Machine-learning estimates for known or invented materials (not first-principles results):

* MoTe₂ (space group P6₃/mmc, #194), substitutional oxygen on the tellurium site, defect formation energy minimized over growth conditions: ML-r²SCAN+rVV10 with HSE06 band edges (remark: further charges may be stable) formation energy in the +1 charge state with the Fermi level at the valence band maximum 1.12 eV
* Sr3TiSi2O9 (space group P-3m1): ML-DFT-r2SCAN specific heat capacity at constant volume cV (T = 298 K) 0.542 J/(g K)
* D019 Ni₃Al: ML-OFR2 abs(P(EF)) 57.0 %
* Ho₃Co₂Ge₃ (space group Cmcm, #63): ML-DFT-r2SCAN vibrational free energy at 100 K 22.7 meV atom⁻¹
* IrPSe (space group P2₁/c, #14): ML-DFT-r2SCAN dE_g/dP 9 meV/GPa
* TiSn₄Ge₃O₁₂ (space group P4̄m2, #115): ML-r²SCAN+rVV10 shifted to the HSE06 gap refractive index for 589 nm light polarised normal to the c axis 2.19
* ScPSe3O (space group P-1), Zr on Sc's site, in the growth that favours it most: ML-r²SCAN+rVV10 with HSE06 band edges (remark: further charges may be stable) formation energy in the 0 charge state with the Fermi level at the valence band maximum 1.22 eV
* LaHo₃V₄O₁₆ (space group C222, #21): ML-DFT-r2SCAN maximum thickness-shear electromechanical coupling coefficient k² 0.0 %